About these data: all values are estimated by a machine-learned model of the named method and are neither calculated nor measured. Some random noise has been added.

ML-DFT (r2SCAN) | an extra hafnium atom between lattice sites located at the SiGe(110)/Gd (hcp) boundary (remark: an idealized interface) | dopant segregation energy | -3.6 eV
The value we adopt for the ML-DFT (r2SCAN) best-site segregation energy (interface minus semiconductor interior) of carbon at an interstitial site located at the Si(111)/ScRu (relaxed from COD 1523180) boundary (remark: an idealized interface) is -3.1 eV.
The film-substrate work of separation (including relaxation, with the impurity remaining on the surface where it is more stable) for Ag(111) on Ta-ended TaB2(0001) with chlorine impurities at 1.0e15 cm⁻² trapped beneath the film (remark: this method has passed no lab check, and failed one on pairs that react), according to ML-r2SCAN+rVV10, is 0.6 J/m^2.
Going by ML-hybrid DFT (HSE06), the pair binding energy (neutral pair from neutral constituents, positive if bound) for Br_Se-Sb_W in 2H-WSe2 should be about 1.9 eV.
The ML-hybrid DFT (HSE06) number for the binding energy (positive if they attract) (between neutral defects) of O on Ge's site next to Zn on Ge's site in diamond-cubic Ge (Fd-3m) is 1.59 eV.
Here the bulk-to-interface transfer energy (dopant energy at the best interface site minus that in the semiconductor) for one fluorine atom in an interstitial position at the junction of LaSe and Si(111) (remark: an idealized interface) is given by ML-DFT (r2SCAN) as -3.51 eV.
Here the binding energy (positive if they attract) (between neutral defects) for a vanadium substitutional next to a Pd substitutional in Si is given by ML-hybrid DFT (HSE06) as about 1.8 eV.
Based on ML-hybrid DFT (HSE06), the binding energy Eb for neutral pair from neutral constituents (> 0 is attractive) for Hf_Ge–Mn_i in zinc blende Si0.5Ge0.5 (an ordered alloy) is estimated at 2.0 eV.
Applied to the interface between Au(111) and Ta3N5(011) containing 4.5e14 atoms/cm² of boron (remark: not checked against measurements), ML-DFT (r2SCAN) gives the interfacial work of separation as about 0.9 J/m^2.
For a vacancy–F defect pair (Vac$_{Ti}$–F$_{O}$) in antiferrodistortive strontium titanate, we find the ML-hybrid DFT (HSE06) binding energy (positive if they attract) (between neutral defects) to be about 4.0 eV.
For Mn on Si's site next to interstitial S in zinc-blende SiGe (F-43m, an ordered alloy), the ML-hybrid DFT (HSE06) Eb for neutral pair from neutral constituents (energy released on pairing) is about 1.3 eV.
With ML-DFT (r2SCAN), the interfacial work of separation for the Cu(111)-on-Hf-ended HfB2(0001) interface carrying sulfur at 3/4 monolayer coverage (remark: not checked against measurements) is 1.31 J/m^2.
